Predictions of a model fitted to DFT for real and hypothetical materials.

Crystal, Space group, Functional, Result
Rb7O2Br3, I4/mmm, "ML-HSE06, on the structure from r²SCAN", high-frequency dielectric constant (HSE06) 2.56
Ti2Sn3O10, Cmm2, ML-r2SCAN, optical permittivity ε_opt 5.07